# Values estimated by a neural network for real and hypothetical materials (not simulated directly)

AlTa5Nb4 in C2/m | ML-DFT-r2SCAN | lightness in the CIE L*a*b* color space 79.9
Cu2Au2Ga in C2/c | ML-DFT-r2SCAN | ρ 13.2 g/cc
Ho2Rh3Ga5 in Ibam | ML-DFT-r2SCAN | absorptive part ε_2 of the interband dielectric function averaged from 800 to 2500 nm 36.8
Ba2Au2SbTe in P-6m2 | ML-DFT-HSE06 | predicted band gap with SOC 0.00 eV